None of the values below was calculated or measured; each is a machine-learned estimate of what the named method would yield. Some random noise has been added.

Modelling the boron-oxygen pair (B_i–O_i) in zircon (ZrSiO4) with surrogate HSE, one finds that the binding energy Eb for neutral defects (energy released on pairing) is 5.3 eV.
The value we adopt for the surrogate r2SCAN+rVV10 relaxed separation work of the Pd(111)/HfO2(101) (tetragonal zirconia type) stack with oxygen at a dose of 2.2e14 cm^-2 between the layers (remark: this method failed a lab check: a work of adhesion's change between two substrates) is 1.2 J/m².
The surrogate HSE value of the binding energy (positive if they attract) (between neutral defects) for a Ti–Ag defect pair (Ti_Ga–Ag_Ga) in GaN is 2.9 eV.
The association energy for neutral defects (isolated defects minus complex) for a vacancy of Ti next to Se on O's site in tetragonal SrTiO3 (I4/mcm), according to surrogate HSE, is 4.1 eV.
Question: For an interface holding oxygen at a dose of 4.1e14 cm^-2 between AgMg(110) and CuAl2-structured W2B(101) (remark: this method has passed no lab check, and failed one on pairs that react), what is the relaxed work of separation in surrogate r2SCAN+rVV10? Answer: 2.34 J/m².
Result for the dopant-decorated vacancy GeIn2V in diamond cubic Si (Fd-3m) (remark: all defects neutral), surrogate HSE level, total vacancy-dopant binding energy: 4.22 eV.
Entry for titanium at an interstitial site located at the Si(001)/Y5Ge3 boundary (remark: an idealized interface): surrogate r²SCAN interface segregation energy (lowest-energy interface site minus semiconductor bulk site) = about -1.1 eV.
Using surrogate r²SCAN, we find that the interfacial work of separation for Ru(0001) on β-YF3-structured YF3(001) with carbon at 8.0 atoms per nm² between them (remark: not checked against measurements) is about 0.0 J/m².
Applied to Cu(001)/ruthenium diboride-structured RuB2(110) with chlorine at a coverage of 0.29 ML between film and substrate (remark: this method has passed no lab check, and failed one on pairs that react), surrogate r2SCAN+rVV10 gives the work of separation (relaxed, with the impurity staying on whichever surface gives the lower energy) as 1.3 J/m².
We report the surrogate r²SCAN work of separation (relaxed separated slabs minus the joined interface, per unit area, with the impurity on its preferred side) for the Sn(100)-on-B-terminated aluminium diboride-structured ScB2(0001) interface carrying 0.67 ML of chlorine (remark: not checked against measurements) as 0.0 J/m².
System: gold at an interstitial site at the interface that SiGe(001) forms with AuAl2 (remark: an idealized interface); functional: surrogate r²SCAN; segregation energy (best interface site versus semiconductor bulk, negative values favour pile-up): about -3.1 eV.
When a monovacancy with one N and one Al substituted in its first shell in diamond-cubic Ge (Fd-3m) (remark: all defects neutral) is treated with surrogate HSE, the total cluster binding energy is 2.41 eV.
The surrogate HSE value of the E_bind (energy cost of separating the pair) for neutral pair from neutral constituents for the Sc_{Si}-Ag_{Si} associate in diamond cubic silicon (Fd3̄m) is 1.3 eV.
